## Li20Ti5Co3Cu2O30 [Pmma]
ML-r²SCAN+U shifted to the HSE06 gap results
birefringence at long wavelengths: 0.266

## La₂Pd₃CuSi₄ [P-4m2]
ML-r2SCAN results
Young's modulus: 148 GPa